Surrogate-model predictions

Within ML-predicted HSE06, the 1NN complex of Cd occupying one B site with C at a site normally held by B in h-BN is found to have a fixed-charge binding energy for C_B(+1) + Cd_B(-1) → C_B–Cd_B(0) of 1.8 eV.

Within surrogate HSE06, the V_Sn-Cl_i pair in rutile SnO2 (P42/mnm) is found to have an energy lowering upon pairing, v_Sn(-1) + Cl_i(+1) → v_Sn–Cl_i(0) of 2.9 eV.

Within ML-estimated HSE06, the nearest-neighbour configuration of the As_O substitutional defect and Se at a site normally held by O in quartz (SiO2) (P3221) is found to have an association energy for As_O(+2) + Se_O(+1) → As_O–Se_O(+3) of 1.08 eV.

Within ML-predicted HSE06, Be replacing a C atom beside an Al atom occupying a Si site in 3C-SiC (F-43m) is found to have an energy released by the reaction Al_Si(-1) + Be_C(0) → Al_Si–Be_C(-1) of 0.59 eV.